Machine-learning estimates, not calculations

alpha-quartz germanium dioxide (space group P3_121, No. 152), (V(O)–Mn(Ge)) defect complex / surrogate hybrid DFT (HSE06) / binding energy (isolated defects minus complex) for Mn(Ge)[0] + V(O)[0] ⇌ (Mn(Ge)–V(O))[0] 0.45 eV
hexagonal boron nitride, (Zr(B)–Al(B)) defect complex / estimated hybrid DFT (HSE06) (remark: shallow levels aren't counted) / (+1/0) thermodynamic transition level above the valence band edge 3.5 eV
wurtzite ZnO (space group P63mc), interstitial Mn next to interstitial Zn / surrogate hybrid DFT (HSE06) (remark: shallow levels aren't counted) / (+4/+3) thermodynamic transition level above the valence band edge 0.83 eV
monoclinic HfO2 (space group P21/c), interstitial C next to interstitial Fe / ML-estimated hybrid DFT (HSE06) (remark: shallow levels aren't counted) / (+1/0) thermodynamic transition level above the valence band edge 3 eV
monoclinic gallium oxide, (Li(i)–Nb(Ga)) defect complex / estimated hybrid DFT (HSE06) / binding energy (isolated defects minus complex) for Fermi level at the conduction band minimum 0.1 eV
m-zirconia, (Ni(i)–F(O)) defect complex / ML-predicted hybrid DFT (HSE06) (remark: shallow levels aren't counted) / (+3/+2) thermodynamic transition level above the valence band edge 1.98 eV
wurtzite GaN (space group P63mc), Cd on Ga's site next to Zn on Ga's site / surrogate hybrid DFT (HSE06) (remark: shallow levels aren't counted) / (0/−1) thermodynamic transition level below the conduction band edge 2.77 eV
zircon (ZrSiO4), (Zn(Zr)–Be(Si)) defect complex / surrogate hybrid DFT (HSE06) (remark: shallow levels aren't counted) / (+1/0) thermodynamic transition level above the valence band edge 0.45 eV